We used a machine-learned model to estimate what the named method would give for every value below; these are not calculations or measurements. Some random noise has been added.

Our surrogate HSE06 estimate of the complex binding energy (sum of the two neutral formation energies minus that of the neutral pair) for a pair of adjacent defects in LaAlO3 comprising the Ba-on-La substitution and Ni at a site normally held by Al is about 0.3 eV.
System: SiGe, ordered as zinc blende (the real alloy is random) containing an extra Ru atom between lattice sites and Re on the Ge sublattice as nearest neighbours; functional: surrogate HSE06; pair dissociation energy (energy needed to split the neutral pair into isolated neutral defects): 2.01 eV.
The surrogate r2SCAN prediction for the work of separation (relaxed, with the impurity staying on whichever surface gives the lower energy) of baddeleyite-type ZrO2(111) covered first with 9.1 atoms/nm² of H and then with Ni(111) (remark: not checked against measurements) is 0.2 J/m2.
Density functional theory with surrogate r2SCAN puts the segregation energy (final minus initial energy as the dopant leaves the semiconductor interior for the best interface site) for a substitutional P atom at the Hf3Ge2/Si(001) interface (remark: an idealized interface) at -1.2 eV.
The predicted relaxed adhesion energy (work per area to split the interface, minimized over which surface keeps the impurity) for the Pt(001)-on-rutile-type RuO2(110) interface carrying an amount of F equivalent to 0.15 ML (remark: not checked against measurements), using surrogate r2SCAN, is 1.15 J/m².
Based on surrogate r2SCAN, the segregation energy (final minus initial energy as the dopant leaves the semiconductor interior for the best interface site) for the Pt2Ge/Si(111) heterointerface hosting interstitial Mn (remark: an idealized interface) is estimated at about -1.62 eV.
The surrogate r2SCAN prediction for the dopant segregation energy (positive if the dopant prefers the semiconductor interior to every interface site) of LaGe on SiGe(001) with a single Mo interstitial at the interface (remark: an idealized interface) is -1.79 eV.
In the surrogate r2SCAN description of the TiAl2 (relaxed from COD 1528043)/Si(110) heterointerface hosting Sn occupying one Si site (remark: an idealized interface), the dopant segregation energy (positive if the dopant prefers the semiconductor interior to every interface site) is -0.2 eV.
